formula  functional  remark  Young's modulus [GPa]
glassy Si-La-Zr-O (cation ratio Si:La:Zr = 73:18:9)  ML-r2SCAN+rVV10  a learned potential made the glass  69
melt-quenched amorphous nickel-cobalt-zirconium (90 at.% Ni, 6 at.% Co and 4 at.% Zr)  ML-r²SCAN  a learned potential made the glass; the modulus is about 15% above a fully relaxed glass's  132